# Approximate values from a learned model for real and hypothetical materials

In₆Sr₅O₁₄ (Cmc2₁, no. 36), (001) slab
functional: ML-r2SCAN
specific surface energy: 1.05 J/m2

Ba₃SiO₅ (I4/mcm, no. 140), Al atom occupying a Si lattice site, growth conditions most conducive to defect formation
functional: ML-r2SCAN with HSE06 band edges
remark: further charges may be stable
formation energy for E_F in the middle of the band gap: -1.32 eV

amorphous Hf₁₇.₂Ti₁₁.₃La₃.₁Al₂.₇O₆₅.₇
functional: ML-r2SCAN
remark: a learned potential made the glass
ε_s: 21.4

amorphous germanium-silicon-selenium (20 at.% Ge, 21 at.% Si and 59 at.% Se)
functional: ML-r2SCAN+rVV10
remark: a learned potential made the glass
E_form: -0.27 eV/atom

MgSe (Fm3̄m, no. 225), Se vacancy (V_Se) diffusion, ion charge: -2, path: the easiest
functional: ML-r2SCAN+rVV10 on a learned potential's paths
barrier height for migration: 1.53 eV

MnGdSbO₆ (P312, no. 149)
functional: ML-HSE06
high-frequency relative permittivity: 4.33

AuRu₃SnNb₁₅U (P6₃/mmc, no. 194)
functional: ML-r2SCAN
ω_p: 2.43 eV

Cu₆Ga₃Al₄SbTe₁₅ (P1̄, no. 2)
functional: ML-r2SCAN+rVV10
static dielectric constant κ: 12.3

Y₃Au₂ on a BeTe (001) substrate
functional: ML-r2SCAN with HSE06 band edges
remark: this method failed a lab check
Φ_Bn: 1.08 eV

W₄Ca₅Ba₇N₁₆ (P2₁, no. 4)
functional: ML-r2SCAN
predicted electronic band gap: 2.63 eV

Nb₅Ti₂ (I4/mmm, no. 139)
functional: ML-r2SCAN
E_form: 0.04 eV/atom

ReUO₆ (P3̄, no. 147)
functional: ML-r2SCAN
G: 39.3 GPa